{"compound": "BeZn3Sn2", "space_group": "No. 71", "method": "ML-r²SCAN", "plasmonic figure of merit −ε′/ε″ at 633 nm": 0.7}
{"compound": "Y2CoAuC", "space_group": "No. 123", "method": "ML-r²SCAN", "free-carrier plasma energy without interband screening [eV]": 3.4}
{"compound": "Hf3Zr3AlSb2", "space_group": "No. 189", "method": "ML-r²SCAN", "vl [km s⁻¹]": 4.7}
{"compound": "Nb2TiS4", "space_group": "No. 10", "method": "ML-r2SCAN+rVV10", "interband ε2 at 1.5 eV": 13}
{"compound": "AlRh4", "space_group": "No. 87", "method": "ML-r²SCAN", "maximum plasma frequency [eV]": 3.8}
{"compound": "ordered Cd0.5Hg0.5Te", "space_group": "No. 156", "method": "ML-r2SCAN+rVV10", "calculated density [g cm⁻³]": 6.7}
{"compound": "Cs6CdHg2Se6", "space_group": "No. 55", "method": "ML-HSE", "electronic part of the polarisability (αel) [Å³ per formula unit]": 64}
{"compound": "AuCu2SiP4", "space_group": "No. 121", "method": "ML-r²SCAN", "ε″(633 nm)": 7}